Surrogate-model predictions

β-Ga2O3, Cl on O's site next to interstitial F; estimated HSE06 (remark: shallow levels aren't counted); +1/0 charge-state transition energy above the VBM 0.78 eV
hexagonal BN, single Be atom replacing B and La on the B sublattice on neighbouring sites; ML-estimated HSE06 (remark: shallow levels aren't counted); +2/+1 level relative to the VBM 0.13 eV
HfZrO4 (Pc), interstitial F atom with substitutional Ta on the Hf site as its nearest neighbour, an ordered alloy; estimated HSE06; binding energy (positive if they attract) (Ta_Hf(+1) + F_i(-1) → Ta_Hf–F_i(0)) 0.24 eV
wurtzite AlN (P63mc), 1NN complex of an extra Cr atom between lattice sites with Fe at a site normally held by Al; surrogate HSE06 (remark: shallow levels aren't counted); (+3/+2) level measured from the valence band maximum 0.41 eV
monoclinic HfO2, As on O's site next to In on Hf's site; ML-estimated HSE06 (remark: shallow levels aren't counted); thermodynamic charge transition level (+1/0) from the valence band 2.48 eV
4H-SiC, O on Si's site next to Sc on Si's site; ML-estimated HSE06 (remark: shallow levels aren't counted); depth of the +1/0 level below the CBM 2.1 eV
α-Al2O3, 1NN complex of Cl on the O sublattice with Ge occupying one Al site; surrogate HSE06 (remark: shallow levels aren't counted); thermodynamic +2/0 level above the valence band 4.91 eV
wurtzite GaN, 1NN complex of the Na_Ga substitutional defect with a single Al atom replacing Ga; ML-predicted HSE06; binding energy associated with Al_Ga(0) + Na_Ga(-2) → Al_Ga–Na_Ga(-2) 0.04 eV
silicon, 1NN complex of a single Al atom replacing Si with the Mn_i defect; ML-HSE06; binding energy (positive if they attract) (Al_Si(-1) + Mn_i(+2) → Al_Si–Mn_i(+1)) 1.2 eV
BeO (P63mc), I on interstitial sites [-1], wurtzite; ML-predicted r2SCAN; long-range migration barrier 1.94 eV
CuAu-I ordered InGaAs2 (P-4m2), single Ba atom replacing Ga and Sn on the In sublattice on neighbouring sites, an ordered alloy; ML-estimated HSE06; pair binding energy at total charge +1 0.2 eV
bixbyite In2O3, Mo occupying one In site adjacent to Ca occupying one In site; ML-HSE06 (remark: shallow levels aren't counted); E(+2/+1) − E_VBM 2.02 eV
α-quartz SiO2, interstitial F next to interstitial Li; surrogate HSE06 (remark: shallow levels aren't counted); distance of the 0/-2 level below the conduction band 0.17 eV
diamond-cubic Ge (Fd-3m), interstitial lithium paired with a sodium atom at an interstitial site; ML-HSE06 (remark: shallow levels aren't counted); ε(+2/0) − E_V 0.62 eV
zinc-blende BAs, C in place of one As atom paired with Sr replacing a B atom; estimated HSE06; binding energy of the pair in charge state -2 0.43 eV
β-Si3N4, Cd on the Si sublattice next to a single Y atom replacing Si; estimated HSE06; binding energy associated with Cd_Si(-1) + Y_Si(-1) → Cd_Si–Y_Si(-2) -0.19 eV